Task: estimate the ML-r²SCAN result for PrNi9Si2 (No. 141).
Answer: rigidity modulus 79 GPa

Q: What does ML-r²SCAN give for Mn3Ni2B6Ir4 (No. 164)?
A: The Drude plasma frequency is 3.24 eV.

Q: What does ML-r²SCAN give for Re3B (No. 167)?
A: The average linear thermal expansion coefficient at room temperature is 5.4 ×10⁻⁶ K⁻¹.

Q: What does ML-r²SCAN give for C28H24N2O4S2 (P-1) (at 300 K)?
A: The lattice thermal conductivity κ_l in the absence of isotopic disorder is 1.58 W/m·K.

Q: What does ML-r²SCAN give for the Au_Ca + Ca_Au antisite pair in Ca2AuN (No. 63) (charge: 0)?
A: The defect formation energy E_form of a closely spaced antisite pair is 2.63 eV.

Q: What does ML-PBEsol give for Ba2Pb(AsO4)2 (No. 166)?
A: The rigidity modulus is 32.3 GPa.

Q: What does ML-r²SCAN give for Sc in dilute solid solution in Rh (No. 225)?
A: The enthalpy of dissolution of the solute from its elemental form is -2.36 eV.

Task: estimate the ML-r2SCAN+U result for TiTaS4 (No. 7).
Answer: formation energy -1.28 eV atom⁻¹

Task: estimate the ML-r2SCAN+rVV10 result for LaNpCu8Se8 (No. 15).
Answer: CBM effective mass 3.6 m_e

Q: What does ML-HSE06 give for the (100) surface of Rb3SiS3 (C2/m) (from the bulk band edges)?
A: The E_vac − E_VBM is 3.51 eV.

Task: estimate the ML-r2SCAN+rVV10 result for tetragonal Ba2CaWO6(110)/tetragonal SrMoO4(001) (remark: this method failed a lab check).
Answer: interfacial work of separation 1.10 J m⁻²

Q: What does ML-r²SCAN give for TbCo2Ge2 (I4/mmm)?
A: The rigidity modulus is 79 GPa.

Q: What does ML-r²SCAN give for BGa2 (No. 194)?
A: The incompressibility is 97 GPa.

Task: estimate the ML model of the study of adsorption in HSE06+D4 (starting from r2SCAN's structures) result for the (105) surface of NbCo9Al2 (P4/mmm).
Answer: adsorption energy ΔE_H calculated with HSE06+D4 -0.99 eV

Task: estimate the ML-HSE06, on the structure from r2SCAN+U result for CaSr(CO3)2 (R-3).
Answer: ε_∞ (HSE06) 2.52

Q: What does ML-r2SCAN+rVV10 give for monolayer GeSe on an AuIn2(111) electrode?
A: The work of adhesion W_adh for rigid separation is 0.65 J m⁻².

Q: What does ML-r2SCAN with HSE06 band edges give for a K vacancy in K2Hg3Ge2Se8 (No. 41) (defect formation energy minimized over growth conditions) (remark: further charges may be stable)?
A: The defect formation energy at mid-gap is 0.38 eV.

Q: What does ML-HSE06 + spin-orbit coupling give for the CdMgSe (6.25% Cd)–CdSTe (37.5% Te) heterointerface, (001) orientation, at the in-plane lattice constant of CdTe (remark: this method failed a lab check)?
A: The CBO (CdS0.625Te0.375 − Cd0.0625Mg0.9375Se) is -0.85 eV.

Q: What does ML-r2SCAN+rVV10 give for a (001)-oriented CuBi2 surface (No. 139)?
A: The γ_surf is 0.32 J m⁻².

Q: What does ML-PBEsol give for Hf4Co4Ge7 (I4/mmm)?
A: The formation energy is -0.63 eV atom⁻¹.

Q: What does ML-RPBE give for a (100)-oriented Mg2TaCo5B2 surface (No. 127)?
A: The RPBE-calculated nitrogen adsorption energy ΔE_N* is -1.14 eV.

Q: What does ML-r²SCAN give for ThO_x-inserted amorphous SiO2/HfO2 at a cation dose of 10.9×10¹⁴ cm⁻² (remark: a learned potential made the glass; this method failed a lab check; the HfO2 is largely crystalline)?
A: The threshold-voltage change (ΔV_TH) is -0.413 V.

Task: estimate the ML-r2SCAN+rVV10 result for cubic La2O3(110)/monoclinic MgGeO3(11-1) (remark: this method failed a lab check).
Answer: interfacial work of separation 1.41 J m⁻²

Q: What does an ML model of a learned potential give for amorphous Ge19Sb16Se41S24?
A: The density ρ is 3.99 g/cm3.

Q: What does ML-HSE06 give for interstitial H in PdSeO3 (C2/m) (remark: further charges may be stable)?
A: The donor level (+/0) above E_v is 1.46 eV.

Task: estimate the ML-r²SCAN result for the a-Al2O3–crystalline W3Ta interface, with 7 interfacial O atoms per nm² (remark: a learned potential made the glass; this method failed a lab check).
Answer: gate electrode EWF 4.73 eV

Q: What does ML-r²SCAN give for the a-SiO2–HfLa interface (remark: a learned potential made the glass)?
A: The work of adhesion W_ad for rigid separation is 2.49 J m⁻².

Q: What does ML-r²SCAN give for Sc3NiPt2Sb3 (No. 189)?
A: The rigidity modulus is 47.8 GPa.

Q: What does ML-HSE06 give for SnNp2O6 (No. 31)?
A: The high-frequency relative permittivity is 4.88.

Task: estimate the ML model of a dielectric-dependent hybrid + spin-orbit coupling result for β-Al1.25Ga0.75O3/β-Al0.5Ga1.5O3 on β-AlIn0.25Ga0.75O3(010) (remark: this method failed a lab check).
Answer: VBO (β-Al1.25Ga0.75O3 − β-Al0.5Ga1.5O3) -0.15 eV

Task: estimate the ML-HSE06 result for NiCo3F12 (No. 15).
Answer: predicted bandgap energy 2.59 eV

Task: estimate the ML-r²SCAN result for Li8Ta2O9 (No. 38).
Answer: formation energy -2.59 eV atom⁻¹